According to ML-r2SCAN, the Al$_2$O$_3$/BaTi interface, with 7 interfacial O atoms per nm² (remark: a learned potential made the glass; this method failed a lab check) has an effective work function of 3.09 eV.

According to ML-r2SCAN, Ta$_3$In$_2$ (10$\bar{1}$0) (P$\bar{3}$m1, #164) has a work function of 4.23 eV.

At the ML model of the study of a defect (r2SCAN, against HSE06's band edges) level, Ag on Ga's site in Cu2GaAlSeS3 (P1) (remark: further charges may be stable) shows a defect's formation energy in mid-gap, under the growth that favours it of 0.69 eV.

According to ML-r2SCAN, a dilute Ir solute in Sc (P63/mmc) has a heat of solution from its element of -1.42 eV.

According to ML-r2SCAN, the (0001) surface of MgVSc4 (P6/mmm) has a work function of 3.39 eV.

At the ML-r2SCAN+rVV10 level, ThTe(110) on In$_4$Sn$_3$O$_{12}$(001) (remark: this method failed a lab check) shows a work of separation of 3.25 J/m².

At the ML-r2SCAN level, CsNi(CAs)$_2$Cl (C2/c, #15) (remark: without LO-TO splitting) shows a highest zone-center phonon of 1531 cm⁻¹.

According to ML-HSE06, Rb$_3$LiMo$_2$O$_8$ (P$\bar{3}$m1, #164) has an estimated band gap of 6.03 eV.

At the ML-r2SCAN level, the SiO$_2$/TiV interface (remark: a learned potential made the glass) shows a unrelaxed work of separation of 3.12 J/m².

According to ML-HSE06, Cs$_2$TlLaBr$_6$ (P2$_1$/c, #14) has an estimated band gap of 4.71 eV.

At the ML-HSE06 level, K$_2$AuGa (Cmcm, #63) shows an estimated band gap of 0.00 eV.

At the ML-RPBE level, the (11-20) surface of LiLa3MgO6 (R-3c) shows an adsorption energy of N by RPBE of 1.66 eV.

According to ML-r2SCAN, LaAuZnP$_2$ (P3m1, #156) (temperature: 300) has a mean lattice thermal conductivity with one isotope of each element at 300 K by the Boltzmann equation in r2SCAN of 2.11 W/(m K).

According to ML-r2SCAN+U and HSE06, BaMn$_3$(P$_2$O$_7$)$_2$ (P2$_1$/c, #14) has an electronic permittivity of 2.80.

At the ML-r2SCAN+rVV10 level, Pd(111) on Ir(111) (remark: this method failed a lab check) shows a work of separation of 4.60 J/m².

At the ML-HSE06+SOC level, Ge/Si$_{0.5}$Ge$_{0.375}$Sn$_{0.125}$, coherently strained to (001)-oriented Si$_{0.25}$Ge$_{0.75}$ (remark: this method failed a lab check) shows an electron barrier from the first layer into the second of -0.16 eV.

At the ML-r2SCAN level, MgSc$_2$SnN$_4$ (Pmn2$_1$, #31) shows an electronic permittivity by r2SCAN of 5.68.

At the ML-r2SCAN level, Ru in dilute solid solution in iridium (Fm$\bar{3}$m, #225) shows a heat of solution from its element of -0.16 eV.

At the ML-HSE06+SOC level, SiGe (Ge fraction 0.65625)/Si$_{0.40625}$Ge$_{0.53125}$Sn$_{0.0625}$, coherently strained to (001)-oriented Si$_{0.21875}$Ge$_{0.78125}$ (remark: this method failed a lab check) shows an electron barrier from the first layer into the second of 0.02 eV.

According to ML-r2SCAN, TiSi on Ga2AsSb(001) has an interface energy of 0.93 J/m².

At the ML-HSE06 on a learned potential's paths level, Mg diffusing interstitially in magnesium monosulfide (Fm$\bar{3}$m, #225) (ion charge: 2, path: the easiest) shows a migration barrier of 0.57 eV.

At the ML-r2SCAN with HSE06 band edges level, Pt5Ga3 on 6H-SiC(000-1) (remark: this method failed a lab check) shows an electron barrier of 0.89 eV.

According to ML-r2SCAN+rVV10, TiSb3S8 (R-3m) (remark: without LO-TO splitting) has a highest zone-center phonon of 345 cm⁻¹.

At the ML-HSE06+SOC level, InAlAs (In fraction 0.8125)/In$_{0.5}$Al$_{0.1875}$Ga$_{0.3125}$As, coherently strained to (110)-oriented InP (remark: this method failed a lab check) shows a hole barrier from the first layer into the second of 0.12 eV.

At the ML-r2SCAN+rVV10 level, the Mg-terminated KMgF$_3$(001)–Be(0001) interface (remark: this method failed a lab check) shows a work of separation of 0.32 J/m².

According to ML-r2SCAN, a WIr contact to Cd$_2$SeTe(001) has an interface energy of 1.49 J/m².

According to ML-r2SCAN+rVV10, glassy 54ZrO$_2$·46GeO$_2$ (remark: a learned potential made the glass) has a formation energy of -2.76 eV/atom.

At the ML-r2SCAN+rVV10 level, B$_2$H$_{24}$C$_8$NO (Pmma, #51) shows an electron effective mass of 1.38 electron masses.

At the ML-r2SCAN+rVV10 level, the Al-terminated Ti$_2$AlC(0001)–Sb(0001) interface (remark: this method failed a lab check) shows a work of separation of 0.81 J/m².

At the ML-r2SCAN level, Al$_5$Sb$_3$Te$_3$ (Pmm2, #25) shows a shear modulus of 23.0 GPa.

At the ML-r2SCAN level, Sc$_4$SiTl$_4$S (10$\bar{1}$0) (P$\bar{6}$m2, #187) shows a work function of 3.75 eV.

According to ML-r2SCAN+rVV10, amorphous Ti90Al10 oxide (remark: a learned potential made the glass) has a density of 3.86 g/cm³.